compound, space group, case, theory, ionization energy [eV]
ZnCdS2, Pmn21, "(210) surface, from the bulk band edges", ML-HSE, 6.62
SrGa2S4, R-3, "(01-15) surface, from the bulk band edges", ML-HSE, 6.90
Ce8Ga2Cu2O21, P21212, "(102) surface, from the bulk band edges", ML-r²SCAN, 5.67
MgGa2HgTe6 (112) surface, "I-42m, No. 121", from the bulk band edges, ML-HSE, 5.66
TiS3 (100) surface, "P21/m, No. 11", from the bulk band edges, ML-HSE, 5.58
CoAl2Se4 (201) surface, "P-421m, No. 113", from the bulk band edges, ML-HSE, 6.73
ordered GeTe0.875Se0.125 (11-20) surface, "R3m, No. 160", from the bulk band edges, ML-r²SCAN+rVV10, 4.64
YCs(GeO3)2, C2/c, "(11-1) surface, from the bulk band edges", ML-r²SCAN, 6.45